## MoB3As5 (P3m1)
ML-r²SCAN and r²SCAN+rVV10 results
static dielectric constant: 13.7

## I-42d CuAlS2(101) on F-43m AlAs(100)
ML-r²SCAN+rVV10 with HSE06 band edges results
valence offset (film less substrate): -0.47 eV

## Cs7RbTm8Se16 (P-1)
ML-r2SCAN meta-GGA results
remark: without LO-TO splitting
highest zone-center phonon frequency: 203 cm-1

## Ti2PdC (Cmcm)
ML-r2SCAN meta-GGA results
bulk modulus: 184 GPa